# Learned estimates of DFT results for materials that may not exist (not first-principles results)

crystal; space group; system; method; remark; result
K2Cu2ZrS4; C2/m; (001) surface; ML-r²SCAN+rVV10; -; surface energy σ 0.5 J m-2
orthorhombic BiNbCaSrO₆; Fdd2, no. 43; -; ML-DFT-r2SCAN; -; high-frequency dielectric constant 4.7
IrSi on diamond(001); -; -; ML-r²SCAN with HSE06 band edges; this method failed a lab check; E_c − E_F at the interface 4.8 eV
Mn2MoSi; Fm-3m; (110) surface; ML-DFT-r2SCAN; -; surface energy σ 2.6 J m-2
C15 YNi₂(110)/tetragonal PbTiO₃(100) interface; -; -; ML-r²SCAN+rVV10; this method failed a lab check; ideal work of separation 2.7 J m-2
Pt3Pb on Ge(111); -; -; ML-r²SCAN with HSE06 band edges; this method failed a lab check; E_c − E_F at the interface 0.7 eV
V₃Ir/BAs(110) Schottky contact; -; -; ML-r²SCAN with HSE06 band edges; this method failed a lab check; E_c − E_F at the interface 1.4 eV
hexagonal Li₃NaK₂B₆H₂₄; P6₂22, no. 180; -; ML-DFT-r2SCAN; -; m_h 7 mₑ